ML-r²SCAN gives SrYAl3Ga2Pd2 (P63mc) a single-crystal elastic constant C13 of 49 GPa.